Properties predicted by machine learning for known or invented materials (not simulated directly)

## Zr5Al3 (Amm2)
ML-r2SCAN meta-GGA results
formation enthalpy: -0.4 eV per atom

## ScOF (P21/c, monoclinic), vacancy on the O sublattice (V_O)
ML-DD-RSH-CAM results
remark: further charges may be stable
transition level ε(1+/0) measured from the VBM: 5.7 eV